A fitted model's guesses for materials that may not exist.

Q: What does ML-r2SCAN give for Zn10Ti3Y4La4Si2 [Amm2]?
A: The estimated electronic band gap is 0.00 eV.

Task: estimate the ML-r2SCAN+rVV10 result for the (10-1) surface plane of SnBa2Te4 [P2_1/m].
Answer: ionisation energy 4.21 eV

Q: What does ML-r2SCAN give for AlLa2NaS5 [Cmc2_1] (T/K = 300)?
A: The isotope-pure lattice thermal conductivity (LTC) is 1.78 W/m-K.

Task: estimate the ML-r2SCAN+rVV10 result for the (100) surface of Fe2IrGa [F-43m].
Answer: vacuum work function 4.27 eV

Task: estimate the ML model of the study of a defect (r2SCAN, against HSE06's band edges) result for a Mg interstitial in double perovskite TaAlCa2O6 (remark: further charges may be stable).
Answer: defect formation energy at mid-gap under the most favorable growth conditions 1.40 eV

Task: estimate the ML-r2SCAN result for Sc6ReO8 [Fm-3m].
Answer: estimated electronic band gap 0.00 eV

Q: What does ML-r2SCAN give for Ti and Zr on each other's sites in Zr3TiO8 [I-42m] (charge: 0)?
A: The energy cost of swapping two nearby atoms is 0.28 eV.

Task: estimate the ML model of a dielectric-dependent hybrid with spin–orbit coupling result for the LaAl0.5Sc0.5O3/LaScO3 heterojunction (substrate: SrTiO3(001)) (remark: this method failed a lab check).
Answer: band offset VBM(LaAl0.5Sc0.5O3) − VBM(LaScO3) -0.13 eV

Q: What does ML-r2SCAN give for an amorphous SiO2–HfO2 dielectric stack whose yttrium oxide interlayer contains 3.6×10¹⁴ cations per square centimetre (remark: a learned potential made the glass; this method failed a lab check; the HfO2 is largely crystalline)?
A: The threshold-voltage change (ΔV_TH) is -0.389 V.

Task: estimate the ML-r2SCAN result for RbGaS4C4N4 [P2_12_12].
Answer: effective hole mass 8.5 m0

Q: What does an ML model of the study of adsorption in HSE06 (starting from r2SCAN's structures) give for the (111) surface plane of GaRhPt2 [Fmmm]?
A: The HSE06-calculated hydrogen adsorption energy ΔE_H is -0.71 eV.

Q: What does ML-r2SCAN give for the (311) surface plane of SnScBa2O6 [Fm-3m]?
A: The vacuum work function is 5.15 eV.

Task: estimate the ML-HSE06 result for TlSH [Pnna].
Answer: estimated electronic band gap 2.03 eV

Task: estimate the ML-r2SCAN result for Sr2Ge6Sn3 [P-62m].
Answer: bulk modulus B_0 48.1 GPa

Task: estimate the ML-r2SCAN+rVV10 result for antimonene monolayer supported on HfTe2.
Answer: rigid work of separation 0.22 J/m^2

Task: estimate the ML-HSE06 result for the (201) surface of Cs2PtH4 [P42/mnm] (from the bulk band edges).
Answer: ionisation energy 5.01 eV